Learned estimates of DFT results (not first-principles results).

crystal  functional  remark  dens. [g/cm3]
a-B57Si17Mo17C9  ML-r2SCAN  a learned potential made the glass  5.54
Fe70Y21B9 metallic glass  ML-r2SCAN  a learned potential made the glass  6.33
amorphous Ba61Nb17Ga16Al6 oxide  ML-r2SCAN+rVV10  a learned potential made the glass  5.16
Co58Zr12Si20Ta10 metallic glass  ML-r2SCAN  a learned potential made the glass  8.86
amorphous 57.5Al2O3-42.5TeO2 (mol%)  ML-r2SCAN+rVV10  a learned potential made the glass  4.07
amorphous 53Ga2O3-17.9In2O3-29.1ZnO (mol%)  ML-r2SCAN+rVV10  a learned potential made the glass  5.66
amorphous Fe61Mg27Al12 oxide  ML-r2SCAN+rVV10  a learned potential made the glass  4.35
amorphous Si77Pb13Ba10 oxynitride with 25% N  ML-r2SCAN+rVV10  a learned potential made the glass  3.69
amorphous 68.4SiO2-16.4K2O-9.2Na2O-5.9P2O5 (mol%)  ML-r2SCAN+rVV10  a learned potential made the glass  2.30
amorphous 57.1HfO2-22.1B2O3-20.7Al2O3 (mol%)  ML-r2SCAN+rVV10  a learned potential made the glass  5.88
amorphous Zn63Ba16Ge13Si8 oxide  ML-r2SCAN+rVV10  a learned potential made the glass  5.11
a-Ge25In11Se64  ML-r2SCAN+rVV10  a learned potential made the glass  4.57
amorphous 86Ta2O5-14In2O3 (mol%)  ML-r2SCAN+rVV10  a learned potential made the glass  7.50
amorphous 88.7Bi2O3-11.3SiO2 (mol%)  ML-r2SCAN+rVV10  a learned potential made the glass  8.16
amorphous In70As30 oxide  ML-r2SCAN+rVV10  a learned potential made the glass  6.15
amorphous 79.1SiO2-9.9P2O5-6.4Na2O-4.7BaO (mol%)  ML-r2SCAN+rVV10  a learned potential made the glass  2.44
amorphous B40K32Si15Al13 oxide  ML-r2SCAN+rVV10  a learned potential made the glass  2.18
amorphous 78.8SiO2-12.7B2O3-6.7Li2O-1.8P2O5 (mol%)  ML-r2SCAN+rVV10  a learned potential made the glass  2.17
a-Ti55As14Se31  ML-r2SCAN+rVV10  a learned potential made the glass  4.96
Ti89P8Ta3 metallic glass  ML-r2SCAN  a learned potential made the glass  4.97
amorphous Si75Mg16Hf9 oxide  ML-r2SCAN+rVV10  a learned potential made the glass  2.97
amorphous Zn59Ge21Ga20 oxide  ML-r2SCAN+rVV10  a learned potential made the glass  5.16
amorphous Ge10Se36P54  ML-r2SCAN+rVV10  a learned potential made the glass  3.34
amorphous 50.6GeO2-34.5BaO-14.9La2O3 (mol%)  ML-r2SCAN+rVV10  a learned potential made the glass  5.26
a-Sb28Se41S31  ML-r2SCAN+rVV10  a learned potential made the glass  4.41
amorphous Y84Lu16 oxide  ML-r2SCAN+rVV10  a learned potential made the glass  5.73
W53Y25Hf15Al7 metallic glass  ML-r2SCAN  a learned potential made the glass  11.97
amorphous Si37N36Ca19Y8 oxide  ML-r2SCAN+rVV10  a learned potential made the glass  3.15
Fe88B6Ta5Si1 metallic glass  ML-r2SCAN  a learned potential made the glass  8.25
amorphous In50Ag28Bi22 oxide  ML-r2SCAN+rVV10  a learned potential made the glass  7.51
amorphous As38Ge28Se34  ML-r2SCAN+rVV10  a learned potential made the glass  4.66
a-Ge19Sb33Se48  ML-r2SCAN+rVV10  a learned potential made the glass  5.14